Machine-learning estimates, not calculations

ML-HSE06 hybrid DFT gives the iron-carbon pair (Feᵢ–C_N) in wurtzite aluminum nitride in P6₃mc, hexagonal a binding energy for EF at midgap (> 0 is attractive) of 1.21 eV.

ML-predicted HSE06 hybrid DFT predicts that the chromium-boron pair (Crᵢ–B_Si) in β-silicon carbide (remark: shallow levels aren't counted) has a (3+/2+) level relative to the valence band maximum of 0 eV.

estimated HSE06 hybrid DFT gives the sulfur-lithium pair (SO–LiHf) in orthorhombic hafnium dioxide in Pca2₁, orthorhombic a binding energy for EF at midgap (> 0 is attractive) of 0.93 eV.

ML-estimated HSE06 hybrid DFT predicts that the chlorine-sulfur pair (Clᵢ–S_O) in cubic yttrium(III) oxide in Ia3̄, cubic has a binding energy for S_O× + Clᵢ′ -> (S_O-Clᵢ)′ (> 0 is attractive) of 0.49 eV.

estimated HSE06 hybrid DFT predicts that the iron-palladium pair (Feᵢ–Pd_Si) in c-silicon (remark: shallow levels aren't counted) has a (0/-) level's depth below the conduction band minimum of 0.19 eV.

ML-predicted HSE06 hybrid DFT predicts that C on O's site next to interstitial vanadium (V, which isn't a vacancy) in alpha-Al2O3 in R-3c has a binding energy for C_O′ + vanadiumᵢ• -> (C_O-vanadiumᵢ)× (> 0 is attractive) of 2.78 eV.

surrogate HSE06 hybrid DFT predicts that a vacancy of Ge next to interstitial Cl in α-quartz GeO2 in P3121 has a binding energy for V_Ge′′ + Clᵢ• -> (V_Ge-Clᵢ)′ (> 0 is attractive) of 4.33 eV.

ML-predicted HSE06 hybrid DFT predicts that Al on Zr's site next to P on Zr's site in HfZrO4 in Pc (an ordered alloy) has a binding energy for Al_Zr× + P_Zr• -> (Al_Zr-P_Zr)• (> 0 is attractive) of 0.57 eV.

ML-HSE06 hybrid DFT predicts that the lithium-barium pair (LiGa–BaGa) in hexagonal gallium(III) nitride has a binding energy for Ba_Ga′ + Li_Ga′′ -> (Ba_Ga-Li_Ga)′′′ (> 0 is attractive) of -0.51 eV.

estimated HSE06 hybrid DFT gives the scandium-copper pair (ScZn–CuZn) in B4 zinc(II) oxide a binding energy for EF at the CBM (> 0 is attractive) of 0.4 eV.

ML-estimated HSE06 hybrid DFT predicts that the selenium-germanium pair (SeO–GeGa) in beta-gallia (remark: shallow levels aren't counted) has a (3+/+) level relative to the valence band maximum of 0.97 eV.

surrogate HSE06 hybrid DFT gives the carbon-germanium pair (Cᵢ–Ge_Mo) in 2H-molybdenum(IV) sulfide a binding energy for Ge_Mo′ + Cᵢ• -> (Ge_Mo-Cᵢ)× (> 0 is attractive) of 2.4 eV.